Surrogate-model predictions

When Sb on Sr's site next to Sc on Ti's site in tetragonal SrTiO3 in I4/mcm is calculated with ML-predicted HSE06, the binding energy of the complex formed via Sb_Sr(+3) + Sc_Ti(-1) → Sb_Sr–Sc_Ti(+2) is 0.2 eV.
When the nearest-neighbour configuration of Ge at a site normally held by C and a single F interstitial in cubic diamond (C) is calculated with estimated HSE06 (remark: shallow levels aren't counted), the 0/-1 thermodynamic level below the CBM is 4.62 eV.
We ran ML-predicted HSE06 on Sn on Hf's site next to interstitial H in HfSiO4 in I41/amd (remark: shallow levels aren't counted) and found that its transition level above valence band (-1/-3) is 5.86 eV.
When substitutional Te on the O site immediately neighbouring Sc occupying one Hf site in monoclinic HfO2 in P21/c is calculated with surrogate HSE06 (remark: shallow levels aren't counted), the ε(+1/-1) − E_V is 2.36 eV.
When a complex of an As_N substitution and a Fe atom occupying an Al site in wurtzite AlN is calculated with ML-estimated HSE06, the binding energy (positive if they attract) (As_N(0) + Fe_Al(-1) → As_N–Fe_Al(-1)) is 0.52 eV.
When Zr atom at an interstitial site in charge state +2 in SnO in P4/nmm (tetragonal) is calculated with surrogate r2SCAN, the migration barrier is 1.08 eV.
When Be at an interstitial site in the first coordination shell of interstitial H in α-quartz SiO2 is calculated with ML-HSE06, the fixed-charge binding energy for Be_i(0) + H_i(-1) → Be_i–H_i(-1) is 0.46 eV.
When the 0 state of Mo_i in rutile GeO2 is calculated with ML-predicted HSE06, the hopping barrier for long-range diffusion is 1.49 eV.
When one Hf atom in place of a host La atom adjacent to Be occupying one La site in hexagonal La2O3 in P-3m1 is calculated with ML-predicted HSE06, the pair binding energy (Be_La(+1) + Hf_La(+1) → Be_La–Hf_La(+2)) is 0.43 eV.
We ran surrogate r2SCAN on mobile interstitial Cr, q = +1 in ZrO2 (tetragonal) and found that its migration barrier is 1.65 eV.
When a nearest-neighbor pair of interstitial K and interstitial Al in alpha-Al2O3 is calculated with ML-HSE06 (remark: shallow levels aren't counted), the depth of the +4/+2 level below the CBM is 2.81 eV.
We ran ML-predicted HSE06 on F at an interstitial site directly beside Ag occupying one Si site in silicon (remark: shallow levels aren't counted) and found that its transition level below conduction band (0/-1) is 0.3 eV.
We ran surrogate r2SCAN on the C interstitial with charge 0 in YOF in R-3m (rhombohedral) and found that its migration energy is 1.55 eV.
When a complex of magnesium replacing a gallium atom and a sodium atom at an interstitial site in wurtzite GaN is calculated with ML-estimated HSE06, the stabilization energy of the pair in Mg_Ga(-1) + Na_i(+1) → Mg_Ga–Na_i(0) is 0.61 eV.
When the 1NN complex of Mg at a site normally held by Al with the F-on-As substitution in zinc-blende AlAs in F-43m is calculated with estimated HSE06, the energy released by the reaction F_As(0) + Mg_Al(-1) → F_As–Mg_Al(-1) is 1.04 eV.
When Y migration by the vacancy mechanism in ZnO in P63mc (wurtzite, on Zn's site, paired with a vacancy of Zn, charge -1) is calculated with estimated r2SCAN, the migration barrier is 1.28 eV.
When interstitial Ag, q = +2 in β-Ga2O3 is calculated with ML-estimated r2SCAN, the migration barrier is 0.24 eV.
We ran ML-predicted HSE06 on arsenic migration by the interstitial mechanism in SiC in F-43m (3C, charge +2) and found that its migration barrier is 2.85 eV.
We ran ML-estimated HSE06 on a complex of B on the Be site and S at an O site in wurtzite BeO and found that its pair binding energy at total charge -1 is 1.58 eV.
When In at a site normally held by Hf paired with a single Cu atom replacing Zr at nearest-neighbour distance in Hf0.5Zr0.5O2 in hafnia's polar orthorhombic form, with Hf and Zr in alternate (001) planes is calculated with ML-predicted HSE06 (remark: shallow levels aren't counted), the -3/-4 ionization level above the VBM is 3.24 eV.
We ran estimated HSE06 on Nb on Cd's site next to Ta on Cd's site in zinc-blende CdTe (remark: shallow levels aren't counted) and found that its +2/+1 transition level relative to the CBM (downward) is 0.42 eV.
We ran surrogate HSE06 on vanadium diffusing interstitially in ZrSiO4 in I41/amd (zircon-type, doubly positive) and found that its migration barrier is 0.99 eV.
When gallium substituting for phosphorus beside a B_In substitution in zinc-blende InP is calculated with ML-estimated HSE06 (remark: shallow levels aren't counted), the +1/0 level relative to the VBM is 0.61 eV.
When the nearest-neighbour pair of one Be atom in an interstitial position and the F-on-O substitution in InGaZnO4 in P2/m (an ordered alloy) is calculated with estimated HSE06, the reaction energy gain for F_O(+1) + Be_i(+2) → F_O–Be_i(+3) is -0.71 eV.
When the first-neighbour pair formed by the Li_i defect and a single K interstitial in ZB GaAs is calculated with ML-predicted HSE06, the binding energy (Fermi level at the conduction band's bottom) is -0.07 eV.
When Zn substituting for Sc immediately neighbouring F substituting for O in cubic Sc2O3 is calculated with ML-predicted HSE06, the defect-pair binding energy for F_O(+1) + Zn_Sc(0) → F_O–Zn_Sc(+1) is 0.4 eV.
We ran ML-HSE06 on the copper interstitial complexed with the vanadium interstitial in diamond-cubic germanium in No. 227 and found that its binding energy of the complex for (Cu<sub>i</sub>-vanadium<sub>i</sub>)<sup>0</sup> from Cu<sub>i</sub><sup>+1</sup> + vanadium<sub>i</sub><sup>0</sup> + e⁻ (positive means attraction) is 0.59 eV.
When interstitial K beside a P_Si substitution in β-Si3N4 in P63/m is calculated with surrogate HSE06 (remark: shallow levels aren't counted), the thermodynamic -2/-4 level above the valence band is 5.72 eV.
When migration of the vanadium interstitial in rhombohedral LiTaO3 (q = +3) is calculated with ML-estimated DFT-HSE06, the migration barrier is 2.05 eV.
We ran ML-estimated HSE06 on a complex of germanium on the tungsten site and molybdenum replacing a tungsten atom in 2H-WS2 in P63/mmc and found that its binding energy evaluated at the valence band's top is -0.2 eV.
We ran estimated HSE06 on S on the O sublattice and substitutional Na on the In site side by side in bixbyite In2O3 in Ia-3 and found that its charge-conserving binding energy for Na_In(0) + S_O(+4) → Na_In–S_O(+4) is 5.18 eV.
We ran ML-HSE06 on Y interstitial with charge +1 in ZnTe (zinc-blende) and found that its activation energy for migration is 1.31 eV.